Surrogate-model predictions for known or invented materials:

We ran ML-r²SCAN+rVV10 on BiTaSeS2 (space group Pma2) and found that its Poisson coefficient is 0.288. We ran ML-r²SCAN+U on tetragonal Ba<sub>2</sub>Sr<sub>2</sub>MnFePd<sub>2</sub>O<sub>12</sub> (space group I4/mmm) and found that its Poisson coefficient is 0.266.